Output of a DFT surrogate for known or invented materials (not simulated directly):

crystal	space group	system	functional	remark	result
monoclinic AlGeO2N	Cc	-	ML-GW (G0W0@r2SCAN)	-	predicted band-gap energy 5.68 eV
Zn(H2PO2)2	Pmma	-	ML-r2SCAN+rVV10	-	formation energy from the elements -1.25 eV/atom
cubic Ca2FeH6	Fm-3m	temperature: 300	ML-DFT-r2SCAN	-	isotopically pure average lattice thermal conductivity at 300 K (r2SCAN, BTE) 24.1 W/(m·K)
single-layer ZrSe2/CuZn(110)	-	-	ML-r2SCAN+rVV10 with HSE06 band edges	this method failed a lab check	n-type barrier height 0.24 eV